Estimates for ideal, clean interfaces

crystal  theory  remark  work of separation [J/m²]
fcc Al(100)/tetragonal Cu2CdGeSe4(001) interface  ML-predicted r2SCAN+rVV10  this method failed a lab check: work of separation  1
trigonal Ge2Sb2Te5(0001)/orthorhombic Ag2BaSnS4(100) interface  ML-predicted r2SCAN+rVV10  -  0.3
film of Al3Sc(111) on rock salt-structured NbC(110)  ML-predicted r2SCAN+rVV10  this method has passed no lab check, and failed one on pairs that react  3.44
fcc Ag(111)/hexagonal TaS2(0001) interface  ML-predicted r2SCAN+rVV10  -  1.28
hcp Tl(0001)/trigonal SrZn2As2(0001) interface  ML-predicted r2SCAN+rVV10  this method failed a lab check: work of separation  0.76
P63/mmc TaS2(0001) on I4/mcm Mo5Ge3(101)  ML-predicted r2SCAN+rVV10  -  1.81
Fm-3m PtIn2(111) on R-3m NaErS2(10-14)  ML-predicted r2SCAN+rVV10  this method failed a lab check: work of separation  0.74
Pnma CoB(210) on Fm-3m CaF2(110)  ML-predicted r2SCAN+rVV10  this method failed a lab check: work of separation  0.65
B2 TiTc(110)/cubic ScB12(110) interface  ML-predicted r2SCAN+rVV10  -  5.53
cubic TiN(100)/rhombohedral KDyS2(10-14) interface  ML-predicted r2SCAN+rVV10  this method failed a lab check: work of separation  0.69
fcc Ag(111)/tetragonal TiAl(001) interface  ML-predicted r2SCAN+rVV10  -  3.05
film of Sb(0001) on Sn-terminated 211 MAX-structured Ti2SnC(0001)  ML-predicted r2SCAN+rVV10  this method has passed no lab check, and failed one on pairs that react  0.63
hexagonal Tc(10-10)/tetragonal NbP(001) interface  ML-predicted r2SCAN+rVV10  -  4.71
cubic ZrC(100)/rhombohedral KNdTe2(10-14) interface  ML-predicted r2SCAN+rVV10  this method failed a lab check: work of separation  0.69
tetragonal MoSi2(001)/tetragonal LiOH(001) interface  ML-predicted r2SCAN+rVV10  this method failed a lab check: work of separation  0.31
cubic V3Sb(111)/hcp Os(0001) interface  ML-predicted r2SCAN+rVV10  -  5.42
orthorhombic ScAlN2(010) [wurtzite (10-10)]/SiO2(001) [P41212] interface  ML-predicted r2SCAN+rVV10  -  2.84
Pnnm PtGe2(110) on I4/mmm Bi2O2Se(101)  ML-predicted r2SCAN+rVV10  this method failed a lab check: work of separation  0.53
P42/mnm ZnF2(100) on R3m BaTiO3(11-20)  ML-predicted r2SCAN+rVV10  -  1.84
fcc Ag(100)/orthorhombic Ag3AsS4(010) interface  ML-predicted r2SCAN+rVV10  this method failed a lab check: work of separation  1.09
hexagonal WN(0001)/trigonal AlPO4(0001) interface  ML-predicted r2SCAN+rVV10  this method failed a lab check: work of separation  2.23
rhombohedral NiS(11-20)/tetragonal Hf2Ge(112) interface  ML-predicted r2SCAN+rVV10  -  3.77
C2/m Pt3Si(10-1) on Pnma Cr3C2(001)  ML-predicted r2SCAN+rVV10  -  3.96
P63/mmc Hf(10-10) on C2/c Pd5B2(100)  ML-predicted r2SCAN+rVV10  -  4.73
Ti(0001) on O-ended PdCoO2(0001) (delafossite structure)  ML-predicted r2SCAN+rVV10  this method has passed no lab check, and failed one on pairs that react  6.94
fcc Ag(110)/Mn5Si3-type Y5Si3(10-10) interface  ML-predicted r2SCAN+rVV10  -  2.29
delafossite PtCoO2(0001)/hexagonal Sr3GaN3(0001) interface  ML-predicted r2SCAN+rVV10  this method failed a lab check: work of separation  3.1
I-42m V3S(110) on Pm-3m Ba3SnO(111)  ML-predicted r2SCAN+rVV10  -  1.7
body-centered tetragonal In(001)/MAX-phase Ti2AlN(0001) interface  ML-predicted r2SCAN+rVV10  -  3.03
tetragonal FePt(100)/trigonal Cs2PtC2(10-10) interface  ML-predicted r2SCAN+rVV10  this method failed a lab check: work of separation  0.62
I41/amd MoB(001) on Pm-3m Mg3NF3(100)  ML-predicted r2SCAN+rVV10  this method failed a lab check: work of separation  1.14
tetragonal BaSrTi2O6(100) [perovskite (110)]/orthorhombic Sb2S3(100) interface  ML-predicted r2SCAN+rVV10  -  0.42